Estimated by a model fitted to DFT

formula  theory  remark  work of separation [J/m²]
BaSnO₃(100) (Pm3̄m) with a CoPt(001) (P4/mmm) overlayer  surrogate r2SCAN+rVV10  this method failed a lab check: work of separation  2.1
YGe(001) (Cmcm) with a ThIr₅(101̄0) (P6/mmm) overlayer  surrogate r2SCAN+rVV10  -  3.91
Cmc21 MoP2(111) on R-3m MoB2(10-14)  surrogate r2SCAN+rVV10  -  2.75
RbTmO₂(0001) (R3̄m) with an Ir(110) (Fm3̄m) overlayer  surrogate r2SCAN+rVV10  this method failed a lab check: work of separation  0.54
Gd₂BiO₂(001) (I4/mmm) with a Pt(100) (Fm3̄m) overlayer  surrogate r2SCAN+rVV10  -  4.2
ZrO₂(101) (P4₂/nmc) with a Tm₂O₂S(0001) (P3̄m1) overlayer  surrogate r2SCAN+rVV10  -  2.57
La(111) on top of YTaO₄(010)  surrogate r2SCAN+rVV10  this method failed a lab check: a work of adhesion's change between two substrates  1.22
LaYO₃(110) (Pnma) with a NiMnSb(110) (F4̄3m) overlayer  surrogate r2SCAN+rVV10  this method failed a lab check: work of separation  1.17
P-3m1 TiSe2(0001) on Fm-3m ThN(100)  surrogate r2SCAN+rVV10  -  1.85
NiSb(101̄1) (P6₃/mmc) with an Ir(111) (Fm3̄m) overlayer  surrogate r2SCAN+rVV10  -  3.18
BiF₃(100) (Pnma) with a W(110) (Im3̄m) overlayer  surrogate r2SCAN+rVV10  this method failed a lab check: work of separation  1.51
CuSe₂(010) (Pnnm) with a Cu(110) (Fm3̄m) overlayer  surrogate r2SCAN+rVV10  -  2.14
NdMg₂(111) (Fd3̄m) with a Pt₂Si(112) (I4/mmm) overlayer  surrogate r2SCAN+rVV10  -  3.34
NiS(101̄1) (R3m) with a Ru(101̄1) (P6₃/mmc) overlayer  surrogate r2SCAN+rVV10  -  3.52
Cr(110) on top of KCl(001)  surrogate r2SCAN+rVV10  this method failed a lab check: a work of adhesion's change between two substrates  0.5
Ce(001) on B-ended YB2(0001) (aluminium diboride structure)  surrogate r2SCAN+rVV10  this method has passed no lab check, and failed one on pairs that react  5.86